Provenance: each value below was estimated by a machine-learned model emulating the named method, and none was calculated or measured. Some random noise has been added.

Estimated r²SCAN | a substitutional Sn atom located at the SiGe (001)/ZrGe (FeB type) boundary (remark: an idealized interface) | segregation energy per atom (most stable interface position minus a position inside the semiconductor) | -0.5 eV
The estimated r²SCAN functional places the segregation energy (dopant energy at the best interface site minus that inside the semiconductor) for Sc at an interstitial site at the interface that Ge (110) forms with Hf3Ge2 (remark: an idealized interface) at -2.77 eV.
In the case of the Ni_i defect located at the SiGe (001)/TiGe2 boundary (remark: an idealized interface), the energy of segregation (dopant at the optimal interface site minus dopant in the semiconductor) from estimated r²SCAN is about -1.44 eV.
As for the NiGe (MnP type)/Ge (001) heterointerface hosting a single F interstitial (remark: an idealized interface), the bulk-to-interface segregation energy with estimated r²SCAN comes out at -0.99 eV.
For Y2Au on Si (001) with a single N interstitial at the interface (remark: an idealized interface), the segregation energy (minimum dopant energy over interface sites minus its energy within the semiconductor) at the estimated r²SCAN level of theory is -3.0 eV.
System: an interstitial Cr atom at the Si (110) face beneath a layer of YZn3 (relaxed from COD 2106397) (remark: an idealized interface); functional: estimated r²SCAN; interface segregation energy (referenced to the dopant inside the semiconductor, negative if the best interface site attracts it): -1.36 eV.
Q: What is the estimated r²SCAN interfacial segregation energy for the Hf3Ge2/Si (001) heterointerface hosting the Sb-on-Si substitution (remark: an idealized interface)? A: -0.4 eV.
For reference, the estimated r²SCAN segregation energy (dopant energy at the best interface site minus that inside the semiconductor) for interstitial Pd where TiSi2 (C54) meets SiGe (110) (remark: an idealized interface) is -1.46 eV.
This section concerns an interstitial Au atom at the buried interface of MoSi2 (MoSi2 type)-covered Ge (110) (remark: an idealized interface), whose best-site segregation energy in estimated r²SCAN is about -2.3 eV.
If you need the bulk-to-interface segregation energy for the Cl_i defect at the interface of Sb on Ge (110) (remark: an idealized interface), estimated r²SCAN gives -3.4 eV.
For the segregation energy (minimum dopant energy over interface sites minus its energy within the semiconductor) of the Ni_i defect at the Mo3Ge/Si (111) interface (remark: an idealized interface), estimated r²SCAN yields -1.85 eV.
